ML estimates for real and hypothetical materials (not first-principles results)

ML-r2SCAN meta-GGA gives Al3VZr2 [#123] a predicted band gap of 0.0 eV.
ML-r2SCAN meta-GGA gives ZrPdGa2 [Pnma] a plasma frequency of 1.6 eV.
ML-HSE06 hybrid DFT predicts that a neutral O vacancy in GeSiO4 [I4/mmm] (O-rich) has a formation energy of 4.9 eV.
ML-r2SCAN+rVV10 with HSE06 band edges predicts that a film of AgGaS2 (110) on Bi2Te3 (0001) has a valence offset (film less substrate) of -0.6 eV.
ML-r2SCAN meta-GGA predicts that a-Fe–Ni–Ta–B (38 at.% Fe, 21 at.% Ni, 5 at.% Ta and 36 at.% B) (remark: a learned potential made the glass) has a density of 8.1 g/cm³.
ML-HSE06, on the structure from r2SCAN+U gives InO3 [Imm2] an electronic permittivity of 3.5.
ML-r2SCAN+rVV10 gives K(H2S)(SH) [Cmc21] an electron effective mass of 0.5 electron masses.
ML-r2SCAN meta-GGA predicts that Pt2MgSi2 [#12] has a formation energy of -0.7 eV per atom.
ML-r2SCAN meta-GGA predicts that LiSr4SiS4 [Pban] has a formation energy of -2.0 eV per atom.
ML-r2SCAN and r2SCAN+rVV10 predicts that SmCsS2 [#166] has a static dielectric constant of 12.
ML-r2SCAN+rVV10 with HSE06 band edges predicts that a film of K2HgO2 (110) on SiSe2 (010) has a valence offset (film less substrate) of 1.0 eV.
ML-r2SCAN+rVV10 gives the RuIn3 (001)/TlF (001) interface, coincidence cell 3 (remark: this method failed a lab check) a work of separation of 0.7 J/m².
ML-r2SCAN+rVV10 with HSE06 band edges predicts that monolayer GeS on Ir(100) (remark: this method failed a lab check) has an electron barrier of 0.9 eV.
ML-r2SCAN meta-GGA predicts that a neutral Sn vacancy in SnNi4Hf [#216] (Sn-rich limit) has a formation energy of 1.2 eV.
ML-r2SCAN meta-GGA gives Al2RuRh3 [#143] a plasma frequency of 2.9 eV.
ML-r2SCAN meta-GGA predicts that IrCoY2Ge4 [#38] has a plasma frequency of 4.2 eV.
ML-r2SCANh gives Na4TeBr2 [#65] a static dielectric constant of 6.0.
ML-r2SCAN with hybrid band edges gives the Ga2Hf2O7–Ga2AsSb interface (remark: a learned potential made the glass; this method failed a lab check) an electron barrier of 1.6 eV.
ML-r2SCAN+rVV10 gives non-crystalline InSnSiOx (In:Sn:Si = 80:14:6) (remark: a learned potential made the glass) a Young's modulus of 108 GPa.
ML-r2SCAN meta-GGA gives Mg2Ag2Pd3Pt2Au3 [P-4m2] a predicted band gap of 0.0 eV.
ML-r2SCAN meta-GGA gives RhIrGa2V2Al6 [#65] a bulk modulus of 144 GPa.
ML-r2SCAN with HSE06 band edges gives substitutional P on the O site in TaO5As [#85] (remark: further charges may be stable) a transition level above valence band (0/-1) of 3.4 eV.
ML-HSE06 hybrid DFT gives non-crystalline As–Sb–Te–Se (21 at.% As, 15 at.% Sb, 18 at.% Te and 46 at.% Se) (remark: a learned potential made the glass) a predicted gap without tail states of 1.7 eV.
ML-r2SCAN+rVV10 with HSE06 band edges gives a film of BaS (100) on BaAl2O4 (0001) a valence offset (film less substrate) of 1.9 eV.